- amorphous Hf0.82Si0.18O1.286N0.476: ML-r2SCAN with HSE06's shift (remark: a learned potential made the glass; this method failed a lab check) estimated Tauc gap 3.95 eV
- amorphous Al46Zr42Hf12 oxide: ML-r2SCAN with HSE06's shift (remark: a learned potential made the glass; this method failed a lab check) estimated Tauc gap 5.39 eV
- amorphous Ge37S38Se25: ML-r2SCAN with HSE06's shift (remark: a learned potential made the glass; this method failed a lab check) estimated Tauc gap 1.74 eV
- amorphous W0.51Sr0.49O0.989N0.687: ML-r2SCAN with HSE06's shift (remark: a learned potential made the glass; this method failed a lab check) estimated Tauc gap 3.67 eV
- amorphous 73Al2O3–19Sc2O3–8La2O3 (mol%): ML-r2SCAN with HSE06's shift (remark: a learned potential made the glass; this method failed a lab check) estimated Tauc gap 6.09 eV
- amorphous Ge44Sb16Se22Te18: ML-r2SCAN with HSE06's shift (remark: a learned potential made the glass; this method failed a lab check) estimated Tauc gap 0.45 eV
- amorphous Zr61Y34Fe5 oxide: ML-r2SCAN with HSE06's shift (remark: a learned potential made the glass; this method failed a lab check) estimated Tauc gap 4.82 eV
- amorphous 55ZrO2–45SiO2 (mol%): ML-r2SCAN with HSE06's shift (remark: a learned potential made the glass; this method failed a lab check) estimated Tauc gap 5.48 eV
- amorphous 72WO3–16SiO2–12ZrO2 (mol%): ML-r2SCAN with HSE06's shift (remark: a learned potential made the glass; this method failed a lab check) estimated Tauc gap 4.13 eV
- amorphous 35.7Na2O–57.1ZrO2–7.1B2O3 (mol%): ML-r2SCAN with HSE06's shift (remark: a learned potential made the glass; this method failed a lab check) estimated Tauc gap 5.21 eV
- amorphous Y16As15Se69: ML-r2SCAN with HSE06's shift (remark: a learned potential made the glass; this method failed a lab check) estimated Tauc gap 1.69 eV
- amorphous Ge16Sb12Se72: ML-r2SCAN with HSE06's shift (remark: a learned potential made the glass; this method failed a lab check) estimated Tauc gap 1.60 eV
- amorphous Ge31Te59Se10: ML-r2SCAN with HSE06's shift (remark: a learned potential made the glass; this method failed a lab check) estimated Tauc gap 0.59 eV
- amorphous La0.71Hf0.29O0.983N0.442: ML-r2SCAN with HSE06's shift (remark: a learned potential made the glass; this method failed a lab check) estimated Tauc gap 3.23 eV
- amorphous 73ZrO2–27BaO (mol%): ML-r2SCAN with HSE06's shift (remark: a learned potential made the glass; this method failed a lab check) estimated Tauc gap 5.23 eV
- amorphous Ga31Ge25Se44: ML-r2SCAN with HSE06's shift (remark: a learned potential made the glass; this method failed a lab check) estimated Tauc gap 1.01 eV